Properties predicted by machine learning for known or invented materials

When a (210) slab of PbO (Fm-3m) is calculated with ML-r2SCAN+rVV10, the ionization energy is 4.35 eV.
When RhSi on Ge(110) is calculated with ML-r²SCAN, the γ_int is 1.06 J/m2.
We ran ML-r²SCAN on the (01-18) surface of NiFe2O2 (R-3m) and found that its surface energy σ is 1.06 J/m2.
We ran ML-r²SCAN on BeCdTe2 (Pmc21) and found that its static k value is 9.7.
When Cd2GeO4 (P-3m1) is calculated with an ML model of an optimally tuned hybrid, the predicted electronic band gap is 3.36 eV.
When a (012) slab of AgBaCaSi3 (Fmmm) is calculated with ML-r²SCAN, the surface energy σ is 0.80 J/m2.
When amorphous Y55Sb45 oxynitride with 21% N is calculated with an ML model of a learned potential, the density (d) is 5.13 g/cm³.
When the interface of SiGe (Ge fraction 0.9375) with SiGe (Ge fraction 0.90625) grown on Ge(001) is calculated with ML-HSE06 + spin-orbit coupling (remark: this method failed a lab check), the conduction-band offset (second layer minus the first layer) is 0.00 eV.
We ran ML-r2SCAN+rVV10 on lanthanum(001)/YLF(112) (remark: this method failed a lab check) and found that its work of separation W_sep is 0.69 J/m2.
We ran ML-r2SCAN+rVV10 on Re(0001) on B-ended ReB2(0001) (rhenium diboride structure) (remark: this method failed a lab check) and found that its work of separation W_sep is 4.34 J/m2.
When the interface of InAsP (P fraction 0.875) with InGaAs (In fraction 0.75) grown on InAs(110) is calculated with ML-HSE06 + spin-orbit coupling (remark: this method failed a lab check), the conduction-band offset (second layer minus the first layer) is -0.32 eV.
When a neutral vacant oxygen site in MnSr3O4 (I4/mmm) (O-rich conditions) is calculated with ML-r2SCAN+U, the E_f is 6.26 eV.
When rhombohedral boron subphosphide (10-11) covered by cubic tantalum nitride (100) is calculated with ML-r2SCAN+rVV10 with HSE06 band edges (remark: this method failed a lab check), the barrier height ΦBn is 1.73 eV.
When Ca(001) on SiO2(100) (rutile structure) is calculated with ML-r2SCAN+rVV10 with HSE06 band edges, the barrier height ΦBn is 1.63 eV.
We ran an ML model of a learned potential on Si–Ta–Mg–La–O–N glass (15.7 at.% Si, 11 at.% Ta, 10.2 at.% Mg, 2.4 at.% La, 36.4 at.% O and 24.3 at.% N) and found that its density (d) is 5.03 g/cm³.
When the (10-14) surface of Ra3V2O8 (R-3m) (from the bulk band edges) is calculated with ML-HSE, the ionization energy is 7.08 eV.